ML-r2SCAN+rVV10 with HSE06 band edges gives Fd-3m Ge(110) on C2/c CaGa4O7(20-1) a valence-band offset (Ge minus CaGa4O7) of 3.34 eV.

ML-r2SCAN with HSE06 band edges predicts that Ca on Na's site in NaCa2Rh3C6S6 (space group P1) (in the growth that favours it most) (remark: further charges may be stable) has an E_form (E_F at midgap) of 0.30 eV.

ML-HSE06 + SOC predicts that In0.0625Ga0.9375As0.75P0.25/Al (substrate: GaAs(110)) (remark: this method failed a lab check) has a valence-band offset (In0.0625Ga0.9375As0.75P0.25 minus Al) of 0.39 eV.

ML-r²SCAN predicts that HfPd6Au2 (space group C2/m) has a predicted bandgap of 0.00 eV.